- Au3Sn2Ge (space group Cmc21), (100) surface: ML-r²SCAN work function 4.5 eV
- amorphous Ta53Al37Zr10 oxynitride with 64% N: ML-r²SCAN (remark: a learned potential made the glass) static dielectric constant 21
- Sr0.5Pb0.5HfO3/SrZr0.5Sn0.5O3 heterostructure, coherently strained to (001)-oriented SrSnO3: an ML model of a dielectric-dependent hybrid + SOC (remark: this method failed a lab check) electron barrier from the first layer into the second 1.2 eV
- Ga2Te3 (space group I41md): ML-r²SCAN+rVV10 mean electron effective mass 0.5 m_e
- TlPbZn2GeO4(PO4) (space group No. 4): ML-r²SCAN+U estimated band gap 3.6 eV
- HfZrAs2Te2 (space group No. 44): ML-r²SCAN shear modulus 61 GPa
- Zn11AgPt3Au6 (space group P63mc): ML-r²SCAN formation energy -0.3 eV/atom
- YB3C3 (space group No. 189): ML-HSE06 estimated band gap 0.4 eV
- KNa3Rb2AlAs3 (space group No. 2): ML-r²SCAN estimated band gap 1.0 eV
- amorphous SiO2/HfO2 gate stack with 75% Ti–25% U oxide dipole layer: ML-r²SCAN (remark: a learned potential made the glass; this method failed a lab check; the HfO2 is largely crystalline) threshold shift -0.18 V
- TaWCoNiGa2 (space group No. 31): ML-r²SCAN formation energy -0.2 eV/atom
- HfTiS6 (space group Pm), temperature: 300: ML-r²SCAN+rVV10 mean lattice thermal conductivity with one isotope of each element at 300 K by the Boltzmann equation in r2SCAN 8 W/(m K)
- Hf8Ti12Cu2Au3 (space group No. 10): ML-r²SCAN plasma frequency 2.0 eV
- titanium (space group No. 194), dilute Al dopant: ML-r²SCAN heat of solution from its element -1.0 eV
- Ca2IrO4 (space group No. 15): ML-r²SCAN estimated band gap 0.2 eV
- ordered Sn0.5Si0.5O2 (space group No. 60), Si–Sn antisite pair, charge: 0: ML-r²SCAN energy to exchange two nearby atoms 3.0 eV
- TmBe7Pd8Sn8 (space group No. 216): ML-r²SCAN formation energy -0.4 eV/atom
- Ba2YTaO6 (space group P-3m1): ML-PBE0 static dielectric constant 39
- film of tetragonal Cu2WS4(001) on rhombohedral GeSb2Te4(0001): ML-r²SCAN+rVV10 (remark: this method failed a lab check) work of separation 0.2 J/m²
- Ba6FeAc(BO3)6 (space group No. 148), temperature: 300: ML-r²SCAN mean lattice thermal conductivity with one isotope of each element at 300 K by the Boltzmann equation in r2SCAN 1.5 W/(m K)
- tungsten-magnesium-silicon metallic glass (62 at.% W, 9 at.% Mg and 29 at.% Si): ML-r²SCAN (remark: a learned potential made the glass; the modulus is about 15% above a fully relaxed glass's) Young's modulus 200 GPa
- Zr20Se19 (space group P1), (110) surface: ML-RPBE adsorption energy of H by RPBE -1.0 eV
- monolayer BiOCl in contact with Pt(111): ML-r²SCAN+rVV10 with HSE06 band edges (remark: this method failed a lab check) electron barrier 0.5 eV
- Sr3Mg3Pd16Rh3Au14 (space group P4/nmm): ML-r²SCAN plasma frequency 3.4 eV